compound, functional, remark, formation energy [eV per atom]
amorphous As8Ga5Ge8Se45Te34, ML-r2SCAN+D3, a learned potential made the glass, -0.06
amorphous Si0.96La0.04O1.566N0.276, ML-r2SCAN, a learned potential made the glass, -2.60
amorphous 76Ta2O5-24La2O3 (mol%), ML-r2SCAN, a learned potential made the glass, -3.07
amorphous 70.1SiO2-20.1La2O3-9.7Ta2O5 (mol%), ML-r2SCAN, a learned potential made the glass, -3.19
amorphous As46Se54, ML-r2SCAN+D3, a learned potential made the glass, -0.01
amorphous 58SiO2-38.3SrO-3.6Al2O3 (mol%), ML-r2SCAN, a learned potential made the glass, -3.11
amorphous 72.4SiO2-14.9La2O3-12.6MgO (mol%), ML-r2SCAN, a learned potential made the glass, -3.15
amorphous Ga41Te50Ge9, ML-r2SCAN+D3, a learned potential made the glass, -0.28
amorphous Ge21Sb13S66, ML-r2SCAN+D3, a learned potential made the glass, -0.25
amorphous Si14Ga57Ge29, ML-r2SCAN+D3, a learned potential made the glass, -0.34
amorphous Ge24As40Se23S13, ML-r2SCAN+D3, a learned potential made the glass, -0.04
amorphous Si0.51Al0.49O1.088N0.444, ML-r2SCAN, a learned potential made the glass, -2.39
amorphous Si54La28Y18 oxynitride with 36% N, ML-r2SCAN, a learned potential made the glass, -2.62
amorphous Si0.44La0.41Sr0.15O1.501N0.096, ML-r2SCAN, a learned potential made the glass, -3.25
amorphous Al0.86Mg0.14O1.149N0.187, ML-r2SCAN, a learned potential made the glass, -2.77
amorphous Ca0.55Si0.35La0.1O1.071N0.219, ML-r2SCAN, a learned potential made the glass, -2.90
amorphous Si25Se47Te28, ML-r2SCAN+D3, a learned potential made the glass, -0.21
amorphous Si0.7Ta0.3O1.459N0.461, ML-r2SCAN, a learned potential made the glass, -2.38
amorphous Ge20Te30Se50, ML-r2SCAN+D3, a learned potential made the glass, -0.06
amorphous 32.8Al2O3-31.1La2O3-31.9SiO2-4.2Sc2O3 (mol%), ML-r2SCAN, a learned potential made the glass, -3.38
amorphous Si10As20Te54Se16, ML-r2SCAN+D3, a learned potential made the glass, 0.02
amorphous 63SiO2-23.3Ta2O5-13.7La2O3 (mol%), ML-r2SCAN, a learned potential made the glass, -3.10
amorphous 35.1Sc2O3-58.1TiO2-6.8SiO2 (mol%), ML-r2SCAN, a learned potential made the glass, -3.17
amorphous As30Ge16Se54, ML-r2SCAN+D3, a learned potential made the glass, -0.07